ML-r2SCAN gives triclinic Ba<sub>2</sub>Ni<sub>5</sub>GeP<sub>7</sub> (space group P-1) a K<sub>0</sub> of 89 GPa. ML-r2SCAN gives hexagonal Fe<sub>4</sub>SiC<sub>2</sub>Sb (space group P-6m2) a ħω_p of 2.82 eV.